| Crystal | Functional | Remark | Schottky barrier Φ_n [eV] |
|---|---|---|---|
| AuSn4(010) contact to BiCuS2(001) | ML-r2SCAN+rVV10 with HSE06 band edges | this method failed a lab check | 0.0 |